compound, space group, system, functional, remark, change in total magnetization [Bohr magnetons]
BiSc3O6, "Ia-3, No. 206", "neutral scandium vacancy (V_Sc), under scandium-rich conditions", ML-r²SCAN, -, 0.99
Ba2SnO4, I4/mmm, "neutral O vacancy, O-rich", ML-r²SCAN, -, 0.01
KCO2, "Cm, No. 8", "neutral carbon vacancy (V_C), under carbon-rich conditions", ML-r²SCAN, -, 0.00
Ca3CoRuO6, C2/c, "neutral Co vacancy, Co-rich", ML-r2SCAN+U, -, 2.28
BiAl2As3, "Cc, No. 9", "neutral bismuth vacancy (V_Bi), under bismuth-rich conditions", ML-r²SCAN, -, 0.98
CdTeO4, "C2/c, No. 15", "neutral tellurium vacancy (V_Te), under tellurium-rich conditions", ML-r²SCAN, -, 0.12
Ho2FeC4, "Ibam, No. 72", "neutral holmium vacancy (V_Ho), under holmium-rich conditions", ML-r²SCAN, 4f moments left out, 0.17
ZnIn2O4, "Fd-3m, No. 227", "neutral indium vacancy (V_In), under indium-rich conditions", ML-r²SCAN, -, 1.17
NiCu3, Imm2, "neutral Ni vacancy, Ni-rich", ML-r²SCAN, -, 0.00
MgPd6Pt, "Fm-3m, No. 225", "neutral platinum vacancy (V_Pt), under platinum-rich conditions", ML-r²SCAN, -, -0.01
RbO, I4/mmm, "neutral O vacancy, O-rich", ML-r²SCAN, -, 0.00
MnCuO3, "Cmcm, No. 63", "neutral oxygen vacancy (V_O), under oxygen-rich conditions", ML-r2SCAN+U, -, 1.78
Ir5TiCu6, "Immm, No. 71", "neutral iridium vacancy (V_Ir), under iridium-rich conditions", ML-r²SCAN, -, 0.00
Ca2La4Y3Ir2WO18, "P-1, No. 2", "neutral oxygen vacancy (V_O), under oxygen-rich conditions", ML-r2SCAN+U, -, 0.01
InB16Pb3, "C2, No. 5", "neutral boron vacancy (V_B), under boron-rich conditions", ML-r²SCAN, -, 0.07
Cs3As9P2, "Pbcn, No. 60", "neutral arsenic vacancy (V_As), under arsenic-rich conditions", ML-r²SCAN, -, 1.03
Co3CuC, "Pm-3m, No. 221", "neutral carbon vacancy (V_C), under carbon-rich conditions", ML-r²SCAN, -, 1.55
Ag3AsO4, "P-43n, No. 218", "neutral oxygen vacancy (V_O), under oxygen-rich conditions", ML-r²SCAN, -, -0.01
Cs2BeH4, "Pnma, No. 62", "neutral beryllium vacancy (V_Be), under beryllium-rich conditions", ML-r²SCAN, -, -0.01
LaO2, "P21/c, No. 14", "neutral oxygen vacancy (V_O), under oxygen-rich conditions", ML-r²SCAN, -, 0.00
SrO, "I4/mcm, No. 140", "neutral strontium vacancy (V_Sr), under strontium-rich conditions", ML-r²SCAN, -, 1.83
AgMo2AtO7, "P-1, No. 2", "neutral oxygen vacancy (V_O), under oxygen-rich conditions", ML-r²SCAN, -, 0.01
Sc4CoZn, "C2/c, No. 15", "neutral cobalt vacancy (V_Co), under cobalt-rich conditions", ML-r²SCAN, -, 0.27
Ti4Mn3Fe, P4/mmm, "neutral Fe vacancy, Fe-rich", ML-r²SCAN, -, -0.82
Pd5Sn7, "R3, No. 146", "neutral palladium vacancy (V_Pd), under palladium-rich conditions", ML-r²SCAN, -, 0.00
CeGe2B2, "Fddd, No. 70", "neutral cerium vacancy (V_Ce), under cerium-rich conditions", ML-r²SCAN, -, 0.06
NiHf4S8, "C2/m, No. 12", "neutral nickel vacancy (V_Ni), under nickel-rich conditions", ML-r²SCAN, -, 0.02
SrCrO4, "Cmcm, No. 63", "neutral chromium vacancy (V_Cr), under chromium-rich conditions", ML-r²SCAN, -, 0.02
Hg3Si, "Pnma, No. 62", "neutral mercury vacancy (V_Hg), under mercury-rich conditions", ML-r²SCAN, -, 0.01
Nb2V20Cr5Os3, "P-3m1, No. 164", "neutral chromium vacancy (Vac_Cr), under chromium-rich conditions", ML-r²SCAN, -, 0.37
Ta3Zn2C, "P4132, No. 213", "neutral tantalum vacancy (V_Ta), under tantalum-rich conditions", ML-r²SCAN, -, 0.00
V3Be20B6, "Fm-3m, No. 225", "neutral vanadium vacancy (Vac_V), under vanadium-rich conditions", ML-r²SCAN, -, 0.00